# Machine-learning estimates for known or invented materials

| Crystal | Space group | System | Functional | Remark | Result |
|---|---|---|---|---|---|
| orthorhombic CsYCu₂OI₄ | Pmma, no. 51 | (001)-oriented surface | ML-PBEsol | - | ionization potential (IP) 4.53 eV |
| non-crystalline silicon gallium tellurium oxide (Ga/(Si+Ga+Te) = 0.31, Te/(Si+Ga+Te) = 0.26) | - | - | ML-r²SCAN+rVV10 | a learned potential made the glass | density 3.83 g/cm^3 |